Learned estimates of DFT results for possibly hypothetical materials (not first-principles results)

With ML-r2SCAN, we obtain for orthorhombic Sr-Rh-Zn compound Sr3Rh2Zn2 (Immm) a shear elastic modulus of 21.5 GPa.
Calculations on Sb13Se80S7 glass with ML-r2SCAN+rVV10 (remark: a learned potential made the glass) yield a dens. of 4.41 g/cc.
With ML-HSE06, we obtain for trigonal Ta15Nb3Ge8 (tantalum niobium germanide) (P3) a predicted band gap of 0.00 eV.
Calculations on a rhombohedral C3 Hf4 O1(0001) slab (R-3m) with ML-r2SCAN+rVV10 yield a work function φ of 4.34 eV.
Calculations on a cubic As1 Pd1 Te1(110) slab (P2_13) with ML-r2SCAN yield an oxygen adsorption energy calculated with the r²SCAN functional of 1.09 eV.
Calculations on amorphous SiO2/HfO2 with an oxide layer of 75% W and 25% Y with ML-r2SCAN (remark: a learned potential made the glass; this method failed a lab check; the HfO2 is largely crystalline) yield a V_th shift of -0.220 V.
Calculations on a Na substitutional on In (Na(In)) in hexagonal indium phosphide (InP) (P6_3mc) with an ML model of the study of a defect (r2SCAN, against HSE06's band edges) (remark: further charges may be stable) yield a defect formation enthalpy at mid-gap E_F under the growth conditions most favourable to the defect of 2.27 eV.
Calculations on enargite-type Cu3PSe4(110) grown on tetragonal Si3Ge(112) [diamond structure (110)] with ML-r2SCAN+rVV10 (remark: this method failed a lab check) yield a work of separation W_sep of 1.24 J m⁻².
Calculations on a largely disordered Ni3Hf electrode on a-Al2O3, with 2 O/nm² at the interface with ML-r2SCAN (remark: a learned potential made the glass) yield a work per unit area to separate the interface without relaxation of 3.40 J m⁻².
Calculations on vacancy-mediated In self-diffusion in monoclinic In4 S9 Sb2 (P2_1/m) (ion charge: 1, path: the easiest) with ML-r2SCAN+rVV10 on a learned potential's paths yield a migration energy of 1.16 eV.
Calculations on an In0.75Ga0.25As0.1875P0.8125/InxAl1−xAs (x = 0.8125) heterostructure, (110) orientation, at the in-plane lattice constant of InP with ML-HSE06 + SOC (remark: this method failed a lab check) yield a VBM of In0.75Ga0.25As0.1875P0.8125 relative to In0.8125Al0.1875As of -0.33 eV.
With ML-r2SCAN, we obtain for glassy Co39Fe26Ta18B17 (remark: a learned potential made the glass) a dens. of 10.50 g/cc.
With ML-r2SCAN with HSE06's shift, we obtain for P7Te19Se74 glass (remark: a learned potential made the glass; this method failed a lab check) a predicted Tauc-plot optical bandgap of 1.05 eV.
With ML-HSE06 + SOC, we obtain for Zn0.3125Cd0.6875Se/In0.6875Al0.25Ga0.0625As on InP(001) (remark: this method failed a lab check) a VBM of Zn0.3125Cd0.6875Se relative to In0.6875Al0.25Ga0.0625As of -0.71 eV.
With ML-r2SCAN, we obtain for amorphous Al82B11Si7 oxide (remark: a learned potential made the glass) a total dielectric constant (electronic + ionic) of 7.7.
With an ML model of a dielectric-dependent hybrid + SOC, we obtain for a Sr0.5Pb0.5Hf0.25Sn0.75O3/LaGaxSc1−xO3 (x = 0.25) heterostructure, (001) orientation, at the in-plane lattice constant of BaTiO3 (remark: this method failed a lab check) a VBM of Sr0.5Pb0.5Hf0.25Sn0.75O3 relative to LaGa0.25Sc0.75O3 of 0.53 eV.
Calculations on rhombohedral Nb3Mo2B12 (niobium molybdenum boride) (R-3m) with ML-r2SCAN yield a B_0 of 287 GPa.
Calculations on orthorhombic Ca3 La3 Mg6 Ru3 Zn11 (Pmm2) with ML-r2SCAN yield a Drude plasma frequency of 2.78 eV.
Calculations on a rhombohedral Ni1 O6 Sr2 Te1(01-12) slab (R-3m) with ML-r2SCAN yield a valence band maximum below the vacuum level of 4.65 eV.
With ML-r2SCAN, we obtain for a (20-1)-oriented surface of monoclinic RaSr5O6 (radium strontium oxide) (C2/m) a valence band maximum below the vacuum level of 3.52 eV.
Calculations on In0.8125Ga0.1875As/In0.9375Ga0.0625P on InP(001) with ML-HSE06 + SOC (remark: this method failed a lab check) yield a VBM of In0.8125Ga0.1875As relative to In0.9375Ga0.0625P of 0.51 eV.
Calculations on Cu in an interstitial position (Cu(i)) in trigonal Br7 Nb3 S1 (P3m1) with ML-r2SCAN+rVV10 with HSE06 band edges (remark: further charges may be stable) yield a (0/-1) charge transition level above the VBM of 1.60 eV.
With ML-HSE06, we obtain for orthorhombic B2 Ba2 Nb2 O12 Ti1 (Fmm2) an E_f of -2.93 eV atom⁻¹.
With ML-r2SCAN, we obtain for monoclinic Rb3BaYF8 (rubidium barium yttrium fluoride) (P2_1/c) an optical permittivity ε_opt of 2.04.